monoclinic La-Pd-Sn compound La₄PdSn₈ in P2₁/m | ML-r²SCAN | interband ε2 (0.75 eV) 41.5
tetragonal Ba-Ir-Zn-Al compound BaIrZn₂Al in P4/mmm | ML-r²SCAN | interband ε2 (0.75 eV) 2.33
monoclinic Ca₁₇In₄Pd₂Sn₄Sr in P2 | ML-r²SCAN | interband ε2 (0.75 eV) 22.0
CaY16Te16Rh2 in Fd-3m | ML-r2SCAN+rVV10 | interband ε2 (0.75 eV) 20.5
orthorhombic Dy₃Co₆Ge₅ (dysprosium cobalt germanide) in Immm | ML-r²SCAN | interband ε2 (0.75 eV) 38.2
hexagonal GePd₅Sb in P6₃cm | ML-r²SCAN | interband ε2 (0.75 eV) 44.5
monoclinic Mg-Cu-Rh compound Mg₃Cu₂Rh₄ in C2/m | ML-r²SCAN | interband ε2 (0.75 eV) 58
tetragonal Ca-Y-Rh-Ni compound CaYRhNi in P4mm | ML-r²SCAN | interband ε2 (0.75 eV) 72
monoclinic Ag-Zn-In compound Ag₂Zn₇In₂ in C2/m | ML-r²SCAN | interband ε2 (0.75 eV) 92
rhombohedral Ag₃Ca₄GaPd₅Y₃ in R3m | ML-r²SCAN | interband ε2 (0.75 eV) 52
cubic Ru-Ir-Ag-Sn compound RuIrAgSn in F4̄3m | ML-r²SCAN | interband ε2 (0.75 eV) 35.4
TiPdIn in P-62m | ML-r²SCAN | interband ε2 (0.75 eV) 34.3
monoclinic In-Ni-Ag-Au compound In₁₈Ni₁₄Ag₈Au in P2/m | ML-r²SCAN | interband ε2 (0.75 eV) 44.7
hexagonal Zr-Ir-Rh-Sn compound Zr₃IrRh₂Sn₃ in P6̄2m | ML-r²SCAN | interband ε2 (0.75 eV) 10.8
monoclinic Zr-V-Mo-W compound Zr₄V₆Mo₅W₁₂ in C2/m | ML-r²SCAN | interband ε2 (0.75 eV) 60
Tm2Ni3Si5 in Ibam | ML-r²SCAN | interband ε2 (0.75 eV) 45.9